Predictions of a model fitted to DFT for possibly hypothetical materials (not simulated directly)

## NiAl (110) on top of NaCl (110) (rock salt structure)
ML-r²SCAN+rVV10 results
remark: this method failed a lab check
work of separation: 0.39 J/m²

## LaCeSe2Cl2 (P4mm, No. 99)
ML-r²SCAN+U results
mean electron mass: 0.94 m_e

## amorphous B82Ta18 oxide
ML-r²SCAN+rVV10 results
remark: a learned potential made the glass
density: 3.33 g/cm³

## junction between β-Bi2O3 and β-Al1.25In0.25Ga0.5O3 (substrate: β-Al0.25Ga1.75O3(−201))
an ML model of a dielectric-dependent hybrid+SOC results
remark: this method failed a lab check
hole barrier from the first layer into the second: 1.36 eV

## copper tantalum selenide (Cu3TaSe4) (P-43m, No. 215), point defect As_Se
ML-r²SCAN with HSE06 band edges results
remark: further charges may be stable
transition level above valence band (0/-1): 0.71 eV

## tetragonal FePt (100)/tetragonal CuInS2 (110)
ML-r²SCAN+rVV10 results
remark: this method failed a lab check
work of separation: 2.11 J/m²

## La3AuS4O2 (I23, No. 197)
ML-r²SCAN results
energy of formation: -2.38 eV/atom

## RuAl(110) on LaPO4(010) (monazite structure)
ML-r²SCAN+rVV10 results
remark: this method failed a lab check
work of separation: 0.69 J/m²

## Ca (001) on top of Ti2N (111) (anti-rutile structure)
ML-r²SCAN+rVV10 results
remark: this method failed a lab check
work of separation: 1.40 J/m²

## Sr24V15O60(AsO4) (R3m, No. 160), (10-11) surface
ML-r²SCAN results
surface energy: 0.70 J/m2

## Ti3NiGa2 (P4/mmm, No. 123)
ML-r²SCAN results
energy of formation: -0.46 eV/atom

## BiCu3S4 (Pmn21, No. 31), (010) surface
an ML model of the study of adsorption in HSE06 (starting from r²SCAN's structures) results
adsorption energy of H by HSE06: -0.53 eV

## rhombohedral AlF3 (11-20)/orthorhombic Sr3GeO (100) heterointerface
ML-r²SCAN+rVV10 with HSE06 band edges results
valence offset (film less substrate): -7.25 eV

## Mn2AsS6 (Cm), (101) surface
ML-r²SCAN results
surface energy: 0.22 J/m2

## Sm4Cu8SbPb3 (Pmn21), (122) surface
ML-r²SCAN results
surface energy: 1.05 J/m2

## Na2USiO6 (P42/m), Si and U on each other's sites, charge: 0
ML-r²SCAN results
energy to exchange two nearby atoms: 3.69 eV